Estimates, from a fitted model

For each compound: ML-estimated highest Γ-point phonon frequency [cm^-1]; ML-estimated shear modulus [GPa]; ML-estimated room-temperature thermal conductivity [W/(m K)]; ML-estimated elastic modulus [GPa]; ML-estimated hardness [GPa]
Mg0.8Ba0.2Al2Te4: 372, 15.9, 1.1, 40, 2.14
LiBr<sub>0.87</sub>Cl<sub>0.13</sub>: 206, 16.7, 1.3, 41, 0.284
GaBiS<sub>3</sub>: 387, 18.6, 1.0, 47, 1.76
Mg<sub>2</sub>CuCl<sub>2</sub>O<sub>2</sub>: 678, 32.8, 5.3, 80, 4.01
CsAuSe5 (Ibam): 259, 8.3, 0.56, 21, 0.86
LaAlAs: 339, 39.9, 10, 100, 4.40
Ba<sub>2</sub>MnFeO<sub>5</sub>: 741, 48.1, 2.5, 120, 6.1
RbPdC2: 2178, 14.8, 4.7, 39, 2.81
Cd<sub>2</sub>FeBr<sub>6</sub>: 207, 9.8, 1.1, 26, 0.70
RbSrAsO<sub>3</sub> (P2<sub>1</sub>/c): 757, 21.1, 1.2, 54, 2.56
Zn<sub>4</sub>GeS<sub>6</sub> (Cc): 400, 29.1, 2.8, 77, 3.72
Re<sub>3</sub>Si<sub>7</sub>: 450, 156, 40, 370, 12.4
K8Li3In3Cl20: 329, 10.1, 0.76, 25, 0.72
NaDyF<sub>4</sub>: 422, 34.3, 4.2, 90, 1.88
NaCrMo<sub>2</sub>O<sub>8</sub>: 942, 29.1, 2.1, 72, 5.3
Cd<sub>3</sub>H<sub>16</sub>C<sub>4</sub>S<sub>4</sub>O<sub>4</sub> (C2/c): 3022, 8.6, 1.2, 22, 1.38